| Formula | Space group | Method | Result |
|---|---|---|---|
| YPtAs | P63/mmc | ML-r2SCAN | interband ε2 (1.25 eV) 18.1 |
| C10H8F6O7 | P-1 | ML-HSE06 | predicted band gap with spin-orbit coupling 6.01 eV |
| interface of InAsP (P content 37.5%) with InP on In$_{0.9375}$Ga$_{0.0625}$P(110) | - | ML-HSE06 with spin–orbit coupling | predicted second layer's gap 1.42 eV |
| Sc$_4$GeTe$_3$ | P$\bar{4}$m2, #115 | ML-r2SCAN+rVV10 | elastic constant (C33) 122 GPa |
| Bi$_3$AlMo$_2$O$_{12}$ | C2/c, #15 | ML-r2SCAN | mean sound speed 2.67 km/s |
| Sn$_2$CaTe$_3$ | P$\bar{3}$m1, #164 | ML-r2SCAN with spin–orbit coupling | conduction spin splitting coefficient α 0.0000 eV Å |
| YbPdAu | Pnma | ML-r2SCAN | colour CIELAB (L*) 78.6 |
| Cs$_4$MgBr$_6$ | R$\bar{3}$c, #167 | ML-r2SCAN+rVV10 | predicted gap slope with log volume -3.00 eV |
| Li$_8$LuNp$_3$AgCl$_{24}$ | R3, #146 | ML-r2SCAN | hole density of states mass 10.3 m_e |
| Nd4B3C4 | P2/m | ML-r2SCAN | hydrostatic bulk modulus 105 GPa |
| YCo$_2$Ge | Fm$\bar{3}$m, #225 | ML-r2SCAN | reflectance (dip in reflectance) 43.2 % |
| BiMgCoZn | Pm-3m | ML-r2SCAN | reflectance (dip in reflectance) 51.0 % |